# Values estimated by a neural network for materials that may not exist (not first-principles results)

1. rhombohedral BiNaF4 in R3: ML-GW (G0W0 from HSE06) predicted band gap 8.21 eV